Estimates for ideal, clean interfaces

estimated r2SCAN+rVV10 predicts that Ba3SnO (110) [Pm-3m] on a VTc (110) [Pm-3m] substrate has a work of separation of 1.3 J/m². estimated r2SCAN+rVV10 predicts that Ag (111) on top of β-NaFeO2-type LiGaO2 (010) (remark: this method failed a lab check: a work of adhesion's change between two substrates) has a work of separation of 0.9 J/m². estimated r2SCAN+rVV10 predicts that P4/mmm CoPt(001) on R-3m Bi2GeTe4(0001) (remark: this method failed a lab check: work of separation) has a work of separation of 2 J/m². estimated r2SCAN+rVV10 predicts that Fe3Al (110) [Fm-3m] on a Bi2O2Se (103) [I4/mmm] substrate (remark: this method failed a lab check: work of separation) has a work of separation of 2 J/m². estimated r2SCAN+rVV10 gives NbN (10-10) [P-6m2] on a Mo2GaC (10-12) [P63/mmc] substrate a work of separation of 2.7 J/m². estimated r2SCAN+rVV10 gives YSe (100) [Fm-3m] on a NbO (100) [Pm-3m] substrate a work of separation of 2.1 J/m². estimated r2SCAN+rVV10 gives Cu2ZnGeS4 (110) [I-42m] on a Sr2GeSe4 (100) [Ama2] substrate a work of separation of 0.9 J/m². estimated r2SCAN+rVV10 predicts that Pm-3m TiIr3(100) on P42/mmc PtS(101) (remark: this method failed a lab check: work of separation) has a work of separation of 3.3 J/m². estimated r2SCAN+rVV10 predicts that Pnma Pt3Ge2(001) on Fm-3m Cs2PbCl6(111) (remark: this method failed a lab check: work of separation) has a work of separation of 0.7 J/m². estimated r2SCAN+rVV10 predicts that YNi2 (111) [Fd-3m] on a Pb (100) [Fm-3m] substrate has a work of separation of 2.3 J/m². estimated r2SCAN+rVV10 gives MgF2 (110) [P42/mnm] on an AlP (110) [F-43m] substrate a work of separation of 1.1 J/m². estimated r2SCAN+rVV10 predicts that Ni (111) on top of anti-CdI2-type Nb2C (01−11) (remark: this method has passed no lab check, and failed one on pairs that react) has a work of separation of 4 J/m².